Estimates from a network trained on simulations (not simulated directly).

When the (010) surface of Ba4Ca2IrO (Cmcm) is calculated with ML-DFT (r2SCAN), the DFT-r2SCAN CO adsorption energy is -1.4 eV. When the (10-14) surface of TaAlCo4GeC (R3) is calculated with an ML model of the study of adsorption in HSE06+D4 (starting from r2SCAN's structures), the oxygen adsorption energy E_ads at the HSE06-D4 level is -1.3 eV. When Ga₅Ni₄Rh (P4/mmm) is calculated with ML-DFT (r2SCAN), the ω_p is 5.9 eV. When an YbLaS₃(011) slab (Pnma) is calculated with ML-RPBE, the RPBE-calculated nitrogen adsorption energy ΔE_N* is 1.7 eV. When Ba₃Se₂SO₁₂ (P2₁) (temperature: 300) is calculated with ML-DFT (r2SCAN), the average lattice thermal conductivity κ_L at 300 K without isotope scattering (Boltzmann transport equation, r2SCAN) is 0.7 W/m·K. We ran ML-DFT (r2SCAN) on Ni₉NbSc₂ (P4/mmm) and found that its rigidity modulus is 89 GPa. We ran ML-hybrid DFT (HSE06) on Er₇DyK₈S₁₆ (Cm) and found that its ε_∞ is 4.4. We ran ML-DFT (r2SCAN) on Ga₃TaAg₄Ba₂ (P4̄m2) and found that its incompressibility is 58 GPa. When Sr₂C₃ (I4̄3d) is calculated with ML-DFT (PBEsol), the rigidity modulus is 30 GPa. We ran ML-r2SCAN+rVV10 on the LaGaO₃(010) (orthorhombic perovskite type)–W(110) interface (remark: this method failed a lab check) and found that its separation work is 3.0 J/m². When the NaTaₓSb₁₋ₓO₃ (x = 0.25)/YₓBi₁₋ₓScO₃ (x = 0.5) interface, strained to Sr₀.₅Pb₀.₅Zr₀.₅Sn₀.₅O₃ (001) is calculated with an ML model of a dielectric-dependent hybrid + spin-orbit coupling (remark: this method failed a lab check), the band offset CBM(Y₀.₅Bi₀.₅ScO₃) − CBM(NaTa₀.₂₅Sb₀.₇₅O₃) is 1.9 eV. We ran ML-r2SCAN+rVV10 on C₁₂H₁₄Cl₂N₂Sn (P1̄) and found that its conduction-band effective mass is 5 m0.